Approximate values: calculated results with some random noise added.

With the approximate r2SCAN+rVV10 with HSE06 band edges functional, the electron barrier from the lower sheet into the upper for MoSi2N4 on BiI3 works out to about 0.9 eV.
In this work, the electron barrier from the lower sheet into the upper for ZrSe$_{2}$/HfNBr bilayer at the approximate r2SCAN+rVV10 with HSE06 band edges level is -0.93 eV.
In this work, the electron barrier from the lower sheet into the upper for Mo0.75W0.25S2 on SiH at the approximate r2SCAN+rVV10 with HSE06 band edges level is -1.3 eV.
The approximate r2SCAN+rVV10 with HSE06 band edges electron barrier from the lower sheet into the upper for Mo0.5W0.5S2 on WTeS is about 0.1 eV.
For BiBrTe/MoSi$_{2}$N$_{4}$ bilayer, approximate r2SCAN+rVV10 with HSE06 band edges gives the electron barrier from the lower sheet into the upper as about -1.1 eV.
[approximate r2SCAN+rVV10 with HSE06 band edges] The electron barrier from the lower sheet into the upper for PtTeSe/phosphorene bilayer is -0.78 eV.
Based on approximate r2SCAN+rVV10 with HSE06 band edges, the electron barrier from the lower sheet into the upper for ZrS$_{3}$/PtTeSe bilayer is estimated at -0.09 eV.
Note that the approximate r2SCAN+rVV10 with HSE06 band edges electron barrier from the lower sheet into the upper for LaOBr on WS2 is 0.88 eV.
The electron barrier from the lower sheet into the upper that approximate r2SCAN+rVV10 with HSE06 band edges assigns to WTeSe on HfNBr is 0.36 eV.
Note that the approximate r2SCAN+rVV10 with HSE06 band edges electron barrier from the lower sheet into the upper for GeH/MoSSe bilayer is 0.7 eV.
[approximate r2SCAN+rVV10 with HSE06 band edges] The electron barrier from the lower sheet into the upper for AlOCl/Mo$_{x}$W$_{1-x}$S$_{2}$ (x = 0.25) bilayer is about 2.3 eV.
According to approximate r2SCAN+rVV10 with HSE06 band edges, the electron barrier from the lower sheet into the upper for WTe2 on Mo0.75W0.25Te2 equals 0.22 eV.
Next is PtTeSe on phosphorene, where approximate r2SCAN+rVV10 with HSE06 band edges puts the electron barrier from the lower sheet into the upper at -0.7 eV.
The electron barrier from the lower sheet into the upper that approximate r2SCAN+rVV10 with HSE06 band edges assigns to CF/SbI$_{3}$ bilayer is -0.37 eV.
The electron barrier from the lower sheet into the upper for GeI2 on HfNBr, according to approximate r2SCAN+rVV10 with HSE06 band edges, is about 0.66 eV.
The approximate r2SCAN+rVV10 with HSE06 band edges result for the electron barrier from the lower sheet into the upper of PbBi$_{2}$Te$_{4}$/HfS$_{2}$ bilayer is about -0.22 eV.
As for PdS$_{2}$/BiTeI bilayer, the electron barrier from the lower sheet into the upper with approximate r2SCAN+rVV10 with HSE06 band edges comes out at 1.13 eV.
